Machine-learning estimates, not calculations

| Formula | Theory | Work of separation W_sep [J/m2] |
|---|---|---|
| Pm-3m TmMg (100) deposited on P-3m1 Ta2C (01-11) | surrogate r²SCAN+rVV10 | 2.93 |